Task: estimate the ML-r²SCAN result for GaZn5La4 [No. 123].
Answer: maximum plasma frequency 3.69 eV

Q: What does ML-r²SCAN give for NiCoSr2P2 [No. 160]?
A: The maximum plasma frequency is 4.20 eV.